Estimated by a model fitted to DFT

ML-r²SCAN+rVV10 run on Fm-3m ZrO2(110) on Fm-3m RbF(100) finished: work of separation = 0.67 J/m²
ML-r²SCAN+rVV10 run on hexagonal YbSi2(10-11) on a hexagonal NbB2(0001) substrate finished: work of separation = 3.74 J/m²
ML-r²SCAN+rVV10 run on Ni(111)/NiSi(011) (MnP structure) (remark: this method has passed no lab check, and failed one on pairs that react) finished: work of separation = 3.9 J/m²
ML-r²SCAN+rVV10 run on F-43m TmNiSb(110) on P63mc BeO(11-20) finished: work of separation = 0.77 J/m²
ML-r²SCAN+rVV10 run on cubic Mo3Si(111) on a tetragonal SrO2(001) substrate (remark: this method failed a lab check: work of separation) finished: work of separation = 4.45 J/m²
ML-r²SCAN+rVV10 run on Y(0001) on B-ended TiB2(0001) (aluminium diboride structure) (remark: this method has passed no lab check, and failed one on pairs that react) finished: work of separation = 5.16 J/m²
ML-r²SCAN+rVV10 run on Cmcm TaB(111) on Pnma PbCl2(100) (remark: this method failed a lab check: work of separation) finished: work of separation = 1.24 J/m²
ML-r²SCAN+rVV10 run on cubic LaZn(110) on a tetragonal FePd(101) substrate finished: work of separation = 2.82 J/m²
ML-r²SCAN+rVV10 run on cubic CsPbBr3(100) on a cubic Cu2O(110) substrate finished: work of separation = 1.03 J/m²
ML-r²SCAN+rVV10 run on P63/mmc NiSb(0001) on Pn-3m SiC2N4(110) (remark: this method failed a lab check: work of separation) finished: work of separation = 0.61 J/m²
ML-r²SCAN+rVV10 run on NiAl(110)/ScN(001) (rock salt structure) (remark: this method failed its lab check) finished: work of separation = 1.23 J/m²
ML-r²SCAN+rVV10 run on I41/amd Sn(101) on I4/mmm Bi2O2Se(112) (remark: this method failed a lab check: work of separation) finished: work of separation = 0.66 J/m²
ML-r²SCAN+rVV10 run on cubic VRh3(100) on a cubic ThP(100) substrate finished: work of separation = 3.27 J/m²
ML-r²SCAN+rVV10 run on tetragonal In(001) on a hexagonal LaZn5(10-10) substrate finished: work of separation = 1.9 J/m²
ML-r²SCAN+rVV10 run on rhombohedral MgAl2Se4(0001) on a rhombohedral AgScO2(01-12) substrate finished: work of separation = 0.37 J/m²
ML-r²SCAN+rVV10 run on tetragonal Ta2B(101) on a cubic Ca(100) substrate finished: work of separation = 2.3 J/m²
ML-r²SCAN+rVV10 run on Fd-3m LaRu2(100) on P3121 BaZnO2(01-12) (remark: this method failed a lab check: work of separation) finished: work of separation = 1.65 J/m²
ML-r²SCAN+rVV10 run on cubic CoCr2O4(100) on a tetragonal CuInSe2(110) substrate finished: work of separation = 1.48 J/m²
ML-r²SCAN+rVV10 run on cubic PbF2(110) on a cubic Gd2Sn2O7(110) substrate finished: work of separation = 0.84 J/m²
ML-r²SCAN+rVV10 run on Fe(110) on TiSi2(010) (C49 structure) (remark: this method has passed no lab check, and failed one on pairs that react) finished: work of separation = 3.93 J/m²
ML-r²SCAN+rVV10 run on orthorhombic ZrGe(001) on a hexagonal InN(10-10) substrate (remark: this method failed a lab check: work of separation) finished: work of separation = 1.9 J/m²
ML-r²SCAN+rVV10 run on cubic ThSe(100) on a tetragonal CdSnP2(110) substrate (remark: this method failed a lab check: work of separation) finished: work of separation = 1.41 J/m²
ML-r²SCAN+rVV10 run on Cmcm YSi(010) on Pnnm NiSb2(101) finished: work of separation = 1.91 J/m²
ML-r²SCAN+rVV10 run on tetragonal CrO2(110) on a cubic ScPdSb(110) substrate (remark: this method failed a lab check: work of separation) finished: work of separation = 2.56 J/m²